Estimated by a model fitted to DFT

Within ML-r2SCAN+rVV10, cubic ScPd₃(100) with a γ-Ni(111) overlayer is found to have a work of separation of 3.89 J/m².
hexagonal YB₂(10-10) with a bct In(101) overlayer was studied in ML-r2SCAN+rVV10, where its work of separation equals 2.46 J/m².